Within ML-r2SCAN meta-GGA, an YIr2(10-10) slab (P6/mmm) is found to have a work function of 3.33 eV.
a GaW(10-1) slab (P2_1/m) was studied in ML-r2SCAN meta-GGA, where its work function equals 4.43 eV.
an YCrCoSi2(100) slab (P4/nmm) was studied in ML-r2SCAN meta-GGA, where its work function equals 4.11 eV.
Within ML-r2SCAN meta-GGA, a Sr2Ag2Bi(001) slab (C2/c) is found to have a work function of 2.97 eV.
Within ML-r²SCAN+rVV10, an Ir2Ca(001) slab (Pnma) is found to have a work function of 2.96 eV.
a Ga2CuPd2(131) slab (Cmmm) was studied in ML-r2SCAN meta-GGA, where its work function equals 4.71 eV.
Within ML-r2SCAN meta-GGA, the (11-20) surface of Sc3RuGa3Ge2 (R3m) is found to have a work function of 3.99 eV.
The (001) surface of Cu2Mg2Ru (I4/mmm) was studied in ML-r²SCAN+rVV10, where its work function equals 3.35 eV.
a Na6LiSr2(20-21) slab (P-3m1) was studied in ML-r²SCAN+rVV10, where its work function equals 2.77 eV.
Within ML-r2SCAN meta-GGA, a Lu5Ta6Be48Co6Ni8(103) slab (I-4) is found to have a work function of 4.08 eV.
a Ca3NiAg(101) slab (P2_1/m) was studied in ML-r2SCAN meta-GGA, where its work function equals 2.75 eV.
an In2IrO6(210) slab (Fm-3m) was studied in ML-r2SCAN meta-GGA, where its work function equals 6.38 eV.